Estimates, from a fitted model

For each compound: ML-estimated temperature of fusion [kelvins]; ML-estimated volume per atom [Å³]; ML-estimated bulk modulus K [GPa]; ML-estimated tensile modulus [GPa]
C0.67S1.5Se0.5 = 430 22.1 11.7 17
NaK2O12Si5 = 1300 13.73 57 80
Sr0.3Mg0.7SiN2 (#166) = 1900 11.70 146 220
dysprosium oxyfluoride = 2400 13.18 143 190
FCo = 1400 11.43 105 90
cesium cadmium chloride (Cs3CdCl5) = 850 35.1 14.1 18
Cd13Eu3Si3Se20S2 = 1300 26.2 46.6 47
potassium lithium fluoride (K0.7Li0.3F) = 1000 15.83 37.1 49